InAs$_{0.9375}$Sb$_{0.0625}$/GaAs$_{0.3125}$Sb$_{0.6875}$ heterostructure, coherently strained to (110)-oriented Cd$_{0.4375}$Mg$_{0.5625}$S$_{0.9375}$Se$_{0.0625}$ by ML-HSE06 with spin–orbit coupling (remark: this method failed a lab check) -> electron barrier from the first layer into the second 0.72 eV
HgZnS2 (Pna21), S on Zn's site by ML-HSE (remark: further charges may be stable) -> transition level above valence band (+1/0) 0.74 eV
rhombohedral Fe$_{4}$CoBeO$_{8}$ (R3m), at a temperature of 300 K by ML-r2SCAN+U -> isotopically pure lattice thermal conductivity 16.6 W/(m K)
Fm-3m NbN(100) on P21/c Ba2TiO4(010) by ML-r2SCAN+rVV10 (remark: this method failed a lab check) -> work of separation 0.80 J/m²